{"formula": "InxGa1−xAs (x = 0.9375)/Al0.9375Ga0.0625As0.3125Sb0.6875 heterostructure, strained to In0.75Al0.25As (001)", "xc": "ML-HSE06+SOC", "remark": "this method failed a lab check", "CBO (Al0.9375Ga0.0625As0.3125Sb0.6875 relative to In0.9375Ga0.0625As) [eV]": 1.2}
{"formula": "AlxGa1−xAs (x = 0.125)/InxAl1−xSb (x = 0.25) heterostructure, strained to In0.375Al0.625As (110)", "xc": "ML-HSE06+SOC", "remark": "this method failed a lab check", "CBO (In0.25Al0.75Sb relative to Al0.125Ga0.875As) [eV]": 0.3}